These calculated values have been blurred a little, so none is exact.

Going by approximate HSE06, the transition level ε(+/3+) measured down from the CBM for a silicon atom occupying a zirconium lattice site complexed with a chlorine atom occupying an oxygen lattice site in monoclinic zirconia (remark: the host may rearrange around Cl_O–Si_Zr(+3)) should be about 4.88 eV.
Note that the approximate HSE06 transition level ε(+/2+) measured down from the CBM for a silicon atom occupying an indium lattice site complexed with a sulfur atom occupying a phosphorus lattice site in zinc-blende indium phosphide (F-43m) is -0.28 eV.
The approximate HSE06 transition level ε(0/2+) measured down from the CBM for an interstitial hydrogen atom complexed with a vacant nitrogen site in 2H-aluminum nitride (remark: the atom fills the vacancy) is 2.2 eV.
Within the approximate HSE06 approximation, the transition level ε(0/+) measured down from the CBM for an interstitial lithium atom complexed with a nitrogen atom occupying an oxygen lattice site in β-gallium oxide (C2/m) takes the value about 1.9 eV.
Approximate HSE06 | a vacant oxygen site complexed with a tin atom occupying an indium lattice site in IGZO (P2/m, modeled as an ordered alloy) | transition level ε(+/3+) measured down from the CBM | about 0.8 eV
Within approximate PBE0, the transition level ε(2−/−) measured down from the CBM for As on Si's site next to a vacancy of O in α-quartz SiO2 (P3221) (remark: at or just beyond a band edge in HSE06) comes to 0.8 eV.
With approximate HSE06, the transition level ε(−/0) measured down from the CBM for Ag on Zn's site next to S on O's site in wurtzite ZnO (P63mc) is 0.66 eV.
For La on Zr's site next to Sc on Zr's site in monoclinic ZrO2 (P21/c) (remark: the host may rearrange around La_Zr–Sc_Zr(+1); a lower state of La_Zr–Sc_Zr(+1) may be missing; the host may rearrange around La_Zr–Sc_Zr(0)), the approximate HSE06 transition level ε(0/+) measured down from the CBM is about 4.85 eV.
Evaluating the transition level ε(2−/−) measured down from the CBM for a zirconium atom occupying an aluminum lattice site complexed with a zirconium atom occupying an aluminum lattice site in alpha-alumina with approximate HSE06 gives 0.49 eV.
The transition level ε(0/+) measured down from the CBM obtained with approximate HSE06 for an interstitial fluorine atom complexed with a hafnium atom occupying a zirconium lattice site in monoclinic zirconia (remark: Hf_Zr–F_i(+1) can rearrange into a lower defect; Hf_Zr–F_i can rearrange into a lower defect) is 5.3 eV.
When a vacant titanium site complexed with a fluorine atom occupying an oxygen lattice site in rutile titanium dioxide (P4₂/mnm) (remark: sensitive to the host's soft mode; the host may rearrange around F_O–v_Ti(+1); F_O–v_Ti can rearrange into a lower defect) is treated with approximate HSE06, the transition level ε(3−/+) measured down from the CBM is 2.27 eV.
Our approximate HSE06 estimate of the transition level ε(−/+) measured down from the CBM for an interstitial lithium atom in α-quartz silica (P3₂21) (remark: the host may rearrange around Li_i(-1)) is 1.00 eV.
When an interstitial chlorine atom complexed with a substitutional tin atom in diamond cubic silicon (Fd-3m) (remark: Sn_Si–Cl_i(+1) is lower with its parts further apart) is treated with approximate HSE06, the transition level ε(0/+) measured down from the CBM is about 0.09 eV.
